Neither calculated nor measured, every value below is a machine-learned model's estimate of what the named method would find. Some random noise has been added.

The table lists the estimated r²SCAN segregation energy (dopant energy at the best interface site minus that inside the semiconductor) for a substitutional Bi atom placed at the Pb-on-SiGe(110) interface (remark: an idealized interface) as -1.8 eV.
Result for ZrSi2 on Ge(100) with an interstitial Sc atom at the interface (remark: an idealized interface), estimated r²SCAN level, energy of segregation (dopant at the optimal interface site minus dopant in the semiconductor): -2.0 eV.
For the Ag interstitial placed at the Pt-on-Ge(110) interface (remark: an idealized interface), the segregation energy expected from estimated r²SCAN is -2.5 eV.
For a system consisting of the Mn_i defect at the interface of TaB2 on SiGe(110) (remark: an idealized interface), the estimated r²SCAN segregation energy (final minus initial energy as the dopant leaves the semiconductor interior for the best interface site) is about -2.3 eV.
If you need the bulk-to-interface transfer energy (dopant energy at the best interface site minus that in the semiconductor) for CuZn on Si(111) with substitutional S at the interface (remark: an idealized interface), estimated r²SCAN gives -1.49 eV.
We consider a single Sc interstitial at the interface that Si(100) forms with BaSi6 (relaxed from COD 8103027) (remark: an idealized interface), for which the estimated r²SCAN segregation energy per atom (most stable interface position minus a position inside the semiconductor) is -1.11 eV.
Property: solute segregation energy (energy with the dopant at its preferred interface site less that with it in the semiconductor); system: substitutional In at the buried interface of TiPt3 (relaxed from COD 1539263)-covered Si(100) (remark: an idealized interface); estimated r²SCAN value: -1.06 eV.
In estimated r²SCAN, the bulk-to-interface segregation energy associated with the Sc interstitial at the HfW2/Si(110) interface (remark: an idealized interface) is -1.42 eV.
